In place of calculations or measurements, all entries below give a machine-learned model's estimate of what the named method would yield. Some random noise has been added.

The table lists the ML-predicted r2SCAN segregation energy (final minus initial energy as the dopant leaves the semiconductor interior for the best interface site) for Fe at an interstitial site at the plane of contact between Ni2Si and Ge(001) (remark: an idealized interface) as about -2.40 eV.
With the ML-predicted r2SCAN+rVV10 functional, the relaxed adhesion energy (work per area to split the interface, minimized over which surface keeps the impurity) for Al3Sc(111)/anti-CdI2-type Ta2C(01-11) with Si impurities at 1.0e15 cm⁻² between film and substrate (remark: this method has passed no lab check, and failed one on pairs that react) works out to 2.05 J/m².
Estimated relaxed work of separation for the Ru(0001)/tugarinovite-type MoO2(010) interface after the addition of a sheet density of 9.9e14 C atoms per cm² (remark: this method has passed no lab check, and failed one on pairs that react) (ML-predicted r2SCAN+rVV10): 2.5 J/m2.
Question: For Ag(111) on Ti-ended Ti2SC(0001) (211 MAX structure) with an amount of N equivalent to 1/3 ML trapped beneath the film (remark: this method has passed no lab check, and failed one on pairs that react), what is the relaxed separation work (lower of the values for leaving the impurity on the film or on the substrate) in ML-predicted r2SCAN+rVV10? Answer: about 1.9 J/m².
